Estimates, from a fitted model

For each compound: ML-estimated elastic constant c44 [GPa]; ML-estimated total thermal conductivity [W/(m K)]; ML-estimated incompressibility [GPa]; ML-estimated shear modulus [gigapascals]
Rb2Si3SnS9 14.7 0.89 23.1 13.0
CaSb3 21.2 9.7 37.8 19.9
Y0.25Lu0.75 27.0 11.8 45.6 27.0
Ca4 F11 Li3 40.9 3.46 73 40.2
As5 In3 Li6 35.3 3.88 43.5 32.4
As4 C3 7.9 11.5 19.3 10.8
Al4 Ge2 Pt1 Tb1 57 17.6 100 56
Mo0.95Fe0.05 (space group Im-3m) 109 88 264 121
Fe1 V4 62 28.8 183 67
Bi7 La21 Mn8 Te12 22.9 1.11 52 25.1
O3 Pd1 Y1 75 5.7 172 71
Al2 Ba6 Nb2 S13 Se1 22.2 0.69 41.6 21.5